Values estimated by a neural network for possibly hypothetical materials.

| Crystal | Symmetry | Case | Method | Remark | Result |
|---|---|---|---|---|---|
| strontium chromium oxide (Sr4Cr3O9) | P312 | (2-1-12) facet | ML-DFT-r2SCAN | - | valence band maximum below the vacuum level 3.11 eV |
| a-Y0.6Be0.4O1.3/Ga2AsP stack | - | - | ML-r2SCAN with hybrid band edges | a learned potential made the glass; this method failed a lab check | conduction-band offset (insulator minus the semiconductor) 1.83 eV |
| Ge4S4(021) surface | P2_1/c | - | ML-r2SCAN+rVV10 | - | valence band maximum below the vacuum level 5.16 eV |
| Sr(001) deposited on OsB2(110) | - | - | ML-r2SCAN+rVV10 | this method failed a lab check | work of separation W_sep 2.36 J/m^2 |
| RhAlSeS | I2_12_12_1 | F_Se center | ML-DFT-HSE06 | further charges may be stable | charge-state transition level (0/−) referenced to the VBM 0.87 eV |
| titanium oxide (Ti5O12) | C2 | - | ML-r2SCAN+U | without LO-TO splitting | highest-frequency Γ mode without LO–TO splitting 1162 cm-1 |
| Pb5SeO4 | Ibca | - | ML-r2SCAN+rVV10 | - | electron band mass 0.34 m_e |
| Ba2Sb2CoW2O12 | R-3 | - | ML-r2SCAN+U | - | predicted energy gap 2.30 eV |